Surrogate-model predictions

compound, symmetry, case, functional, result
alpha-quartz O2Si, "P3_221, no. 154", (Nb_Si + As_Si) complex, surrogate DFT-HSE06, complex binding energy for As_Si⁻¹ + Nb_Si⁺¹ ⇌ (As_Si–Nb_Si)⁰ (positive if bound) 2.24 eV
wurtzite GaN, P63mc, Si on Ga's site next to Y on Ga's site, estimated DFT-HSE06, complex binding energy for neutral pair from neutral constituents (positive if bound) 0.14 eV
zinc-blende AsGa, -, (Cu_Ga + Cd_Ga) complex, estimated DFT-HSE06, complex binding energy for Cd_Ga⁻¹ + Cu_Ga⁰ ⇌ (Cd_Ga–Cu_Ga)⁻¹ (positive if bound) 0.07 eV
In2O3, Ia-3, "I migration by the interstitial mechanism, bixbyite, charge +1", estimated DFT-r2SCAN, migration barrier 1.14 eV